Surrogate-model predictions

Compound & Symmetry & Case & Method & Remark & Result \\
\hline
monoclinic HfO2 & P21/c & N on O's site next to Sn on Hf's site & surrogate DFT-HSE06 & shallow levels aren't counted & (-/2+) defect level above the top of the valence band 1.74 eV \\
α-gallium(III) nitride & - & (Li_Ga–Co_i) defect complex & estimated DFT-HSE06 & shallow levels aren't counted & (-/0) defect level above the top of the valence band 2.57 eV \\